Rough figures, taken from calculations and perturbed at random.

The entry for a H_i-F_O pair in sinoite (disilicon dinitride oxide) (remark: the host may rearrange around F_O–H_i(0); the host may rearrange around F_O(0)) records the approximate HSE binding energy Eb (neutral defects, energy cost of separating the pair) as about 4.01 eV.
Checked the approximate r²SCAN energy to transfer the dopant from the Al0.25Ga0.75As interior to the interface for the Al0.25Ga0.75As/GaAs(001) heterojunction with an interfacial Cl interstitial (1.56×10¹⁴/cm²) and got 0.0 eV.
Going by approximate r²SCAN+rVV10 with HSE06 band edges, the conduction-band offset (ZrSSe minus WSe2) for ZrSSe/WSe2 bilayer should be -1.48 eV.
Note on a H_i-Ga_Hf pair in ordered Hf0.5Zr0.5O2 (No. 7, compositionally ordered alloy): (+1/0) level's depth below the conduction band minimum with approximate HSE is about 5.3 eV.
In approximate HSE, the binding energy Eb ((Ge_Al–V_O)^-3 from Ge_Al^-3 + V_O^0, energy cost of separating the pair) associated with a V_O-Ge_Al pair in α-alumina (remark: Ge_Al–v_O(-3) can rearrange into a lower defect; Ge_Al–v_O can rearrange into a lower defect; some electrons of Ge_Al(-3) may be the host's own) is 3.5 eV.
In the approximate r²SCAN+rVV10 with HSE06 band edges description of the orthorhombic Rb2Se3 (010)/tetragonal PbTiO3 (100) heterointerface, the conduction-band offset (Rb2Se3 minus PbTiO3) is about -0.6 eV.
When CaSi on top of β-Ga2O3 (010) (remark: this method failed its lab check) is treated with approximate r²SCAN with HSE06 band edges, the n-type Schottky barrier height is about 0.10 eV.
As for O in Au at 550 K, the ΔE_seg (deepest site) with approximate r²SCAN comes out at -0.63 eV.
In the approximate HSE description of Be interstitial migration in 3C-silicon carbide (q=+2), the Em (3D) is 2.52 eV.
Density functional theory with approximate r²SCAN puts the vacancy formation energy E_f for V_Cu-mediated Zn_Cu diffusion in fcc copper at 1.3 eV.
Density functional theory with approximate dielectric-dependent hybrid+SOC puts the valence-band offset (LaScO3 minus LaIn0.5Lu0.5O3) for a LaScO3/LaInxLu1−xO3 (x = 0.5) heterostructure, (001) orientation, at the in-plane lattice constant of LaIn0.5Lu0.5O3 at about -0.27 eV.
Method: approximate HSE; property: energy to transfer the dopant from the In0.5Ga0.5As interior to the interface; structure: Al replacing Ga or In at the interface of In0.5Ga0.5As grown on InP(001) (1.43×10¹⁴/cm²); value: about -0.2 eV.
[approximate r²SCAN+rVV10 with HSE06 band edges] The valence-band offset (ZrNCl minus ZrS3) for ZrS3/ZrNCl bilayer (remark: this method failed a lab check: barrier for holes) is -1.14 eV.
The approximate r²SCAN with hybrid band edges valence band offset (barrier for holes) for amorphous La2O3 on monolayer WSe2 (remark: a learned potential made the glass; this method failed its lab check) is about -0.13 eV.
Question: For LaOI/HfNCl bilayer (remark: this method failed a lab check: barrier for holes), what is the valence-band offset (HfNCl minus LaOI) in approximate r²SCAN+rVV10 with HSE06 band edges? Answer: about -0.52 eV.
